Neural-network predictions for known or invented materials:

With ML-r2SCAN, we obtain for Ag2Pd (Cmcm, No. 63) an elastic modulus of 104 GPa.
With ML-r2SCAN, we obtain for HfTa5 (Cmmm) a plasma frequency along the direction where it is lowest of 5.45 eV.
With ML-r2SCAN+rVV10, we obtain for NaVHgPb2O6 (Pc, No. 7) an estimated energy gap including spin-orbit interaction of 2.60 eV.
With ML-r2SCAN, we obtain for V10Cr2GaSnPd3 (Pm, No. 6) a ρλ product along the best axis of 18.1 ×10⁻¹⁶ Ω m².
With ML-r2SCAN+U and HSE06, we obtain for MoSbO5 (C2/c) a reflectivity below the band gap of 0.145.
With ML-r2SCAN with spin–orbit coupling, we obtain for Bi3InSe6 (Cmc21, No. 36) a r2SCAN-calculated gap including spin-orbit effects of 0.60 eV.
Calculations on YBiAlRhO6 (P-1) with ML-r2SCAN yield an estimated derivative of the band gap with respect to ln V of -2.46 eV.
With ML-r2SCAN, we obtain for LaAlFeC2 (I-4m2, No. 119) a plasmonic quality factor −ε1/ε2 at 633 nm of 0.03.